Estimates for ideal, clean interfaces

- PtF4(010) on top of AgCl(100): ML-r²SCAN+rVV10 work of interfacial separation 0.73 J m-2
- Ba2ZnSb2(110) on top of hexagonal CdS(10-10): ML-r²SCAN+rVV10 work of interfacial separation 0.6 J m-2
- PtIn2(110) on top of Ta5B6(010): ML-r²SCAN+rVV10 work of interfacial separation 3.01 J m-2
- Rb2Te(110) on top of RbTbSe2(10-14): ML-r²SCAN+rVV10 work of interfacial separation 0.32 J m-2